A fitted model's guesses for known or invented materials (not first-principles results).

ML-HSE06 predicts that LaNdY2Sc4O12 [No. 146] (remark: 4f levels left out) has a predicted band-gap energy of 6.0 eV.